Estimates for ideal, clean interfaces

{"compound": "F-43m ZnS(110)/R-3m KNdS2(10-11) interface", "method": "estimated r²SCAN+rVV10", "work per unit area to separate the interface into two free surfaces [J/m^2]": 0.33}
{"compound": "P63/mcm Y5Ge3(0001) on P63/mmc WS2(0001)", "method": "estimated r²SCAN+rVV10", "remark": "this method failed a lab check: work of separation", "work per unit area to separate the interface into two free surfaces [J/m^2]": 1.3}
{"compound": "I4/mmm TiAl3(001)/P-31m BaSb2O6(10-12) interface", "method": "estimated r²SCAN+rVV10", "remark": "this method failed a lab check: work of separation", "work per unit area to separate the interface into two free surfaces [J/m^2]": 2.43}
{"compound": "film of La(111) on Si-ended 312 MAX-type Ti3SiC2(0001)", "method": "estimated r²SCAN+rVV10", "remark": "this method has passed no lab check, and failed one on pairs that react", "reversible work per unit area to separate the interface into two free surfaces [J/m^2]": 3.31}
{"compound": "P42/mnm ZnF2(100)/Fm-3m PbS(100) interface", "method": "estimated r²SCAN+rVV10", "work per unit area to separate the interface into two free surfaces [J/m^2]": 0.39}
{"compound": "Cmce Ga(111)/Pm-3m TmTl(110) interface", "method": "estimated r²SCAN+rVV10", "work per unit area to separate the interface into two free surfaces [J/m^2]": 1.94}
{"compound": "6H SiC(0001)B/R-3m B6As(0001) interface", "method": "estimated r²SCAN+rVV10", "work per unit area to separate the interface into two free surfaces [J/m^2]": 5.22}
{"compound": "Fm-3m Rh(110) on Pnma NiGe(001)", "method": "estimated r²SCAN+rVV10", "work per unit area to separate the interface into two free surfaces [J/m^2]": 3.99}
{"compound": "C2/c Ta2O5(100)/R-3m RbErS2(10-14) interface", "method": "estimated r²SCAN+rVV10", "work per unit area to separate the interface into two free surfaces [J/m^2]": 0.7}
{"compound": "Pm-3m MgAu(110)/Pm-3n V3Ge(110) interface", "method": "estimated r²SCAN+rVV10", "work per unit area to separate the interface into two free surfaces [J/m^2]": 3.03}
{"compound": "Fm-3m Ca(110)/P6222 NbGe2(10-10) interface", "method": "estimated r²SCAN+rVV10", "work per unit area to separate the interface into two free surfaces [J/m^2]": 2.35}
{"compound": "Immm V3B4(001)/P42/nmc HgI2(001) interface", "method": "estimated r²SCAN+rVV10", "remark": "this method failed a lab check: work of separation", "work per unit area to separate the interface into two free surfaces [J/m^2]": 1.54}